Estimates for ideal, clean interfaces

[surrogate r2SCAN+rVV10] WC (10-10) [P-6m2] deposited on LuPd (111) [Pm-3m]: ideal work of separation = 3.3 J m-2